Approximate values from a learned model for known or invented materials (not calculations).

We ran ML-DFT-r2SCAN on Zn4WMn (F-43m) and found that its resistivity times mean free path is 22.2 ×10⁻¹⁶ Ω m².
We ran ML-DFT-r2SCAN on Ga6AlCa (P4/mmm) and found that its resistivity times mean free path is 13.3 ×10⁻¹⁶ Ω m².
When SnIrFeTi (F-43m) is calculated with ML-DFT-r2SCAN, the resistivity times mean free path is 25.5 ×10⁻¹⁶ Ω m².
We ran ML-DFT-r2SCAN on pentlandite-type Co8PdS8 and found that its resistivity times mean free path is 29.9 ×10⁻¹⁶ Ω m².
We ran ML-DFT-r2SCAN on Ag2Ca6P (P21/c) and found that its resistivity times mean free path is 38.5 ×10⁻¹⁶ Ω m².
We ran ML-DFT-r2SCAN on AuNiBa5 (C2/c) and found that its resistivity times mean free path is 61.1 ×10⁻¹⁶ Ω m².
We ran ML-DFT-r2SCAN on Ru4SnAl3Y12 (Amm2) and found that its resistivity times mean free path is 39.4 ×10⁻¹⁶ Ω m².
When Se3Pt9B5 (Cmcm) is calculated with ML-DFT-r2SCAN, the resistivity times mean free path is 29.7 ×10⁻¹⁶ Ω m².